Estimated by a model fitted to DFT

ruthenium (101̄1) [P6₃/mmc]/CoPt (001) [P4/mmm] interface / estimated r2SCAN+rVV10 / W_sep 4.9 J m-2
dimolybdenum carbide (111) [Pbcn]/gadolinium tantalate (111̄) [P2/c] interface / estimated r2SCAN+rVV10 (remark: this method failed a lab check: work of separation) / W_sep 1.9 J m-2
MnPd (110) [P4/mmm]/lanthanum (0001) [P6₃/mmc] interface / estimated r2SCAN+rVV10 / W_sep 2.7 J m-2
Sb(0001) on C(001) (diamond structure) / estimated r2SCAN+rVV10 (remark: this method failed its lab check) / W_sep 0.6 J m-2
titanium disilicide (021) [Cmcm]/Pt₂Ge₃ (100) [Pnma] interface / estimated r2SCAN+rVV10 / W_sep 2.8 J m-2
LaCu₂ (101̄0) [P6/mmm]/tantalum ditelluride (201̄) [C2/m] interface / estimated r2SCAN+rVV10 / W_sep 1.6 J m-2
bismuth (0001) on top of molybdenum mononitride (101̄0) / estimated r2SCAN+rVV10 (remark: this method has passed no lab check, and failed one on pairs that react) / W_sep 0.7 J m-2
lanthanum (111) on top of lanthanum hexaboride (111) / estimated r2SCAN+rVV10 (remark: this method has passed no lab check, and failed one on pairs that react) / W_sep 1.9 J m-2
P6/mmm YCo5(0001) on Imm2 Cu2SnTe3(121) / estimated r2SCAN+rVV10 / W_sep 2 J m-2
aluminum (110) [Fm3̄m]/YMg (100) [Pm3̄m] interface / estimated r2SCAN+rVV10 / W_sep 2.2 J m-2
pentatungsten trisilicide (110) [I4/mcm]/platinum (110) [Fm3̄m] interface / estimated r2SCAN+rVV10 / W_sep 5.2 J m-2
Fm-3m InTe(100) on Pm-3m Cu3Au(100) / estimated r2SCAN+rVV10 / W_sep 1.6 J m-2
diplatinum silicide (100) [I4/mmm]/nickel subsulfide (213̄1) [R32] interface / estimated r2SCAN+rVV10 / W_sep 1.5 J m-2
titanium trialuminide (001) [I4/mmm]/hafnium oxide (100) [P4₂/nmc] interface / estimated r2SCAN+rVV10 (remark: this method failed a lab check: work of separation) / W_sep 1.7 J m-2
NbRh₃ (100) [Pm3̄m]/Cu₂CdSiTe₄ (001) [I4̄2m] interface / estimated r2SCAN+rVV10 (remark: this method failed a lab check: work of separation) / W_sep 2.5 J m-2
ScNiSb (110) [F4̄3m]/Ba₂BiSbO₆ (101̄4) [R3̄] interface / estimated r2SCAN+rVV10 / W_sep 1.9 J m-2
antimony (0001) on top of WSi-terminated pentatungsten trisilicide (110) / estimated r2SCAN+rVV10 (remark: this method has passed no lab check, and failed one on pairs that react) / W_sep 2.2 J m-2
vanadium phosphide (101̄0) [P6₃/mmc]/yttrium fluoride (010) [Pnma] interface / estimated r2SCAN+rVV10 (remark: this method failed a lab check: work of separation) / W_sep 0.3 J m-2
Pm-3m HoMg(110) on P6/mmm YSi2(10-10) / estimated r2SCAN+rVV10 / W_sep 2.3 J m-2
LiPd (101̄0) [P6̄m2]/molybdenum disulfide (0001) [P6₃/mmc] interface / estimated r2SCAN+rVV10 (remark: this method failed a lab check: work of separation) / W_sep 1.4 J m-2
germanium telluride (110) [Fm3̄m]/cadmium germanium arsenide (101) [I4̄2d] interface / estimated r2SCAN+rVV10 / W_sep 0.5 J m-2
scandium trialuminide (110) [Pm3̄m]/ruthenium aluminide (110) [Pm3̄m] interface / estimated r2SCAN+rVV10 / W_sep 4.1 J m-2
nickel arsenide (101̄0) [P6₃/mmc]/strontium pyroniobate (010) [Cmc2₁] interface / estimated r2SCAN+rVV10 (remark: this method failed a lab check: work of separation) / W_sep 0.3 J m-2
potassium bromide (100) [Fm3̄m]/Sr₄As₂O (101) [I4/mmm] interface / estimated r2SCAN+rVV10 / W_sep 0.4 J m-2
CuAu (101) on top of ruthenium monosilicide (110) / estimated r2SCAN+rVV10 (remark: this method has passed no lab check, and failed one on pairs that react) / W_sep 2.5 J m-2
Ti₂AlC (0001) [P6₃/mmc]/aluminum nitride (0001)A [P6₃mc] interface / estimated r2SCAN+rVV10 (remark: this method failed a lab check: work of separation) / W_sep 4.3 J m-2
AuSn₄ (010) [Ccce]/actinium (100) [Fm3̄m] interface / estimated r2SCAN+rVV10 / W_sep 2.4 J m-2
zinc (0001) on top of N-terminated molybdenum mononitride (112̄0) / estimated r2SCAN+rVV10 (remark: this method has passed no lab check, and failed one on pairs that react) / W_sep 0.8 J m-2
gallium phosphide (100) [F4̄3m]/calcium hydride bromide (001) [P4/nmm] interface / estimated r2SCAN+rVV10 / W_sep 0.3 J m-2
lanthanum copper oxysulfide (102) [P4/nmm]/lead titanate (100) [Pm3̄m] interface / estimated r2SCAN+rVV10 / W_sep 1.5 J m-2
Ta₅B₆ (010) [Cmmm]/manganese(II) fluoride (100) [P4₂/mnm] interface / estimated r2SCAN+rVV10 (remark: this method failed a lab check: work of separation) / W_sep 1.5 J m-2
titanium monoboride (101) [Pnma]/SrSn (001) [Cmcm] interface / estimated r2SCAN+rVV10 / W_sep 1.8 J m-2